# Approximate values from a learned model for possibly hypothetical materials (not first-principles results)

Crystal & Symmetry & Method & Remark & Result \\
\hline
AlO$_6$V$_2$ & Cm, #8 & ML-HSE06 & - & formation energy per atom -2.6 eV per atom \\
largely disordered LaRe electrode on a-HfO$_2$ & - & ML-r2SCAN & a learned potential made the glass; this method failed a lab check & effective work function 3.3 eV \\
Cd$_3$Hg$_2$Te$_6$Zn & Cmc2$_1$, #36 & ML-HSE06+D3 & - & formation energy per atom -0.4 eV per atom \\
Er6Lu4O15 & Cmcm & ML-r2SCAN & - & hole effective mass 2.6 m0 \\